Estimates for ideal, clean interfaces

cubic ZnGa₂O₄ (100) on cubic RuS₂ (100) / ML-estimated r²SCAN+rVV10 / work of separation: 1.58 J/m²
Y (0001) on top of Mo-terminated Mo₃Si (110) / ML-estimated r²SCAN+rVV10 (remark: this method has passed no lab check, and failed one on pairs that react) / work of separation: 3.48 J/m²
δ-ZnCl₂ (110) on rocksaline MgMoN₂ (0001) / ML-estimated r²SCAN+rVV10 / work of separation: 1.39 J/m²
I4/m Ti5Te4(110) on P4/mbm V3B2(100) / ML-estimated r²SCAN+rVV10 / work of separation: 2.24 J/m²
monoclinic Ni₃Sn₄ (001) on hexagonal LaGa₂ (101̄2) / ML-estimated r²SCAN+rVV10 / work of separation: 1.95 J/m²
fcc Rh (110) on orthorhombic SrZrO₃ (010) / ML-estimated r²SCAN+rVV10 (remark: this method failed a lab check: work of separation) / work of separation: 1.75 J/m²
cubic SrTl (111) on tetragonal TiSb₂ (112) / ML-estimated r²SCAN+rVV10 / work of separation: 1.52 J/m²
trigonal TiTe₂ (0001) on orthorhombic NiGe (101) / ML-estimated r²SCAN+rVV10 / work of separation: 1.14 J/m²
cubic KCl (110) on perovskite YScO₃ (100) / ML-estimated r²SCAN+rVV10 / work of separation: 0.65 J/m²
tetragonal PbClF (001) on cubic CsHgF₃ (100) / ML-estimated r²SCAN+rVV10 / work of separation: 0.42 J/m²
orthorhombic Rb₂Se₃ (110) on tetragonal SrMoO₄ (101) / ML-estimated r²SCAN+rVV10 / work of separation: 0.47 J/m²
monoclinic Pt₃Si (110) on β-Ta₂N (112̄1̄) / ML-estimated r²SCAN+rVV10 / work of separation: 4.17 J/m²
tetragonal CoPt (001) on cubic SiC₂N₄ (100) / ML-estimated r²SCAN+rVV10 (remark: this method failed a lab check: work of separation) / work of separation: 1.05 J/m²
Li(110) on Sr2TiO4(001) (K2NiF4 structure) / ML-estimated r²SCAN+rVV10 (remark: this method failed a lab check: a work of adhesion's change between two substrates) / work of separation: 1.04 J/m²
P4/mmm BaNb7O9(001) on P-3m1 Ba3MgNb2O9(01-11) / ML-estimated r²SCAN+rVV10 (remark: this method failed a lab check: work of separation) / work of separation: 2.75 J/m²
tetragonal TiAl (101) on trigonal CaCd₂As₂ (0001) / ML-estimated r²SCAN+rVV10 (remark: this method failed a lab check: work of separation) / work of separation: 1.56 J/m²
Pnnm PtGe2(110) on P-3m1 CaMg2Bi2(0001) / ML-estimated r²SCAN+rVV10 (remark: this method failed a lab check: work of separation) / work of separation: 1.02 J/m²
tetragonal CdAs₂ (100) on trigonal Ac₂O₃ (0001) / ML-estimated r²SCAN+rVV10 / work of separation: 0.75 J/m²
NaCl-type ErAs (100) on cubic PtP₂ (100) / ML-estimated r²SCAN+rVV10 (remark: this method failed a lab check: work of separation) / work of separation: 1.71 J/m²
Fm-3m PbS(100) on Pnma LaYO3(001) / ML-estimated r²SCAN+rVV10 / work of separation: 0.93 J/m²
Fm-3m LaSb(100) on P63/m AcCl3(10-10) / ML-estimated r²SCAN+rVV10 (remark: this method failed a lab check: work of separation) / work of separation: 0.38 J/m²
cubic CoGa (111) on fluorite-type PtIn₂ (111) / ML-estimated r²SCAN+rVV10 / work of separation: 2.35 J/m²
C15 MgCu₂ (111) on hexagonal MoS₂ (0001) / ML-estimated r²SCAN+rVV10 (remark: this method failed a lab check: work of separation) / work of separation: 0.97 J/m²
grossite CaAl₄O₇ (100) on hexagonal CaIn₂P₂ (0001) / ML-estimated r²SCAN+rVV10 / work of separation: 0.85 J/m²
bcc K (110) on orthorhombic MoO₃ (100) / ML-estimated r²SCAN+rVV10 (remark: this method failed a lab check: work of separation) / work of separation: 2.55 J/m²
Fm-3m BaF2(110) on Pa-3 MgSe2(100) / ML-estimated r²SCAN+rVV10 / work of separation: 0.55 J/m²
rhombohedral CuGaO₂ (011̄2) on tetragonal BaTiO₃ (100) / ML-estimated r²SCAN+rVV10 / work of separation: 0.87 J/m²
Pm-3n V3Sn(100) on Cmcm BaPd(010) / ML-estimated r²SCAN+rVV10 / work of separation: 1.5 J/m²
Pt₃Sn (111) on top of K-terminated KMgF₃ (001) / ML-estimated r²SCAN+rVV10 (remark: this method failed a lab check: a work of adhesion's change between two substrates) / work of separation: 0.39 J/m²
orthorhombic SrZnO₂ (001) on orthorhombic SiSe₂ (100) / ML-estimated r²SCAN+rVV10 / work of separation: 0.26 J/m²
γ-Li₃PO₄ (100) on orthorhombic RuSb₂ (010) / ML-estimated r²SCAN+rVV10 / work of separation: 0.34 J/m²
L10 MnPt (110) on hexagonal Sm (0001) / ML-estimated r²SCAN+rVV10 / work of separation: 2.99 J/m²